# Neural-network predictions

Ba2Hf3NiOs6 (I41/amd) was studied in ML-HSE06, where its predicted energy gap equals 0.00 eV.
Within ML-r2SCAN+rVV10, the cubic Pd (111)/tetragonal W2B (001) interface (remark: this method failed a lab check) is found to have a separation work of 5.71 J m-2.
MgZrNiAl (F-43m) was studied in ML-r2SCAN, where its plasma energy equals 4.16 eV.
Within ML-r2SCAN+rVV10 with HSE06 band edges, the rhombohedral ZnTiO3 (0001)/orthorhombic FeP2 (001) heterojunction, fit 2 is found to have a valence band offset (ZnTiO3 relative to FeP2) of -2.59 eV.
The (210) surface of PdRuSi (Pnma) was studied in ML-RPBE, where its adsorption energy of OH calculated with the RPBE functional equals -0.14 eV.
Mn on Mg's site in MgZn3Te4 (P-43m) (in the growth that favours it most) was studied in ML-r2SCAN with HSE06 band edges (remark: further charges may be stable), where its formation energy with the Fermi level at midgap equals -0.07 eV.
Within ML-r2SCAN, the (010) surface of RbCd11Zn4S15F (Cm) is found to have a γ_surf of 0.42 J m-2.
Within ML-PBEsol, the (100) surface of YRh2Ga3 (Cmcm) is found to have a γ_surf of 1.39 J m-2.
Y3Sc6W3C10Br5 (C2/m) was studied in ML-r2SCAN+D4, where its formation energy from the elements equals -0.97 eV atom⁻¹.
GaAs0.75Sb0.25/Si0.46875Ge0.53125 on Si(001) was studied in ML-HSE06 + spin-orbit coupling (remark: this method failed a lab check), where its valence band offset (GaAs0.75Sb0.25 relative to Si0.46875Ge0.53125) equals 0.31 eV.
Within ML-r2SCAN+U, Y2Mn3B2O11 (Pmmn) is found to have a bulk modulus of 171 GPa.
Ru(0001) on Nb-ended NbB2(0001) (aluminium diboride structure) was studied in ML-r2SCAN+rVV10 (remark: this method failed a lab check), where its ideal work of separation (W_sep) equals 5.99 J m-2.